Surrogate-model predictions

1. film of hexagonal C(0001) on Sr2Ge(001): surrogate r2SCAN+rVV10 (remark: this method failed a lab check: work of separation) work of separation (WoS) 0.6 J m⁻²
2. film of TiTc(110) on InTe(111): surrogate r2SCAN+rVV10 work of separation (WoS) 2.2 J m⁻²
3. I4/mcm Fe2B(001) on I-4 Cu2ZnSnSe4(100): surrogate r2SCAN+rVV10 (remark: this method failed a lab check: work of separation) work of separation (WoS) 2.1 J m⁻²
4. film of LaRh(111) on ScAl3(110): surrogate r2SCAN+rVV10 work of separation (WoS) 2.6 J m⁻²
5. film of CaMg2Sb2(0001) on Nb2O5(100): surrogate r2SCAN+rVV10 work of separation (WoS) 0.9 J m⁻²
6. film of Mg(10-10) on Ta2AlC(0001): surrogate r2SCAN+rVV10 work of separation (WoS) 3.4 J m⁻²
7. film of Pd2Si(0001) on SrAg5(0001): surrogate r2SCAN+rVV10 work of separation (WoS) 2.3 J m⁻²
8. film of Ba2ZnN2(101) on Cu2S(102): surrogate r2SCAN+rVV10 work of separation (WoS) 1.4 J m⁻²
9. Rh(001) on NaCl(110) (rock salt structure): surrogate r2SCAN+rVV10 (remark: this method failed a lab check: a work of adhesion's change between two substrates) interfacial cleavage energy 0.8 J m⁻²